The ML-estimated electrical resistivity shown by FeCo₃N is 156 microhm-centimetres.
The ML-estimated refraction index shown by Te₀.₉₅Se₀.₀₅ is 5.06.
The ML-estimated work function shown by BaFe is 2.01 electron volts.
The ML-estimated refraction index shown by Ni₂AlSrS₄F is 2.46.
The ML-estimated band gap shown by Cs2AgBiBr4.54I1.46 (Fm-3m) is 2.01 eV.
The ML-estimated thermal conductivity κ shown by MnPO₃ is 3.79 W/(m K).
The ML-estimated volume per atom V₀ shown by IrFe₅F₂ is 12.60 Å³.
The ML-estimated modulus of compression shown by Mo₀.₁₅Pt₀.₈₅ is 247 GPa.
The ML-estimated band gap shown by Hg3BiP0.01As0.99S3 is 1.59 eV.
The ML-estimated band gap shown by Sr2Al1.5W0.5O6 (I4/mcm) is 4.73 eV.
The ML-estimated energy of formation shown by Co₂La is -0.10 eV/atom.
The ML-estimated thermal conductivity κ shown by AlGe₂ is 39.2 W/(m K).
The ML-estimated shear modulus μ shown by NbHfAu is 62 GPa.
The ML-estimated band gap shown by SnBi₁.₉Sb₀.₁Te₄ is 0.02 eV.
The ML-estimated thermal conductivity κ shown by AlLu₄LaO₉ is 1.98 W/(m K).
The ML-estimated energy of formation shown by FeI3 is -0.21 eV/atom.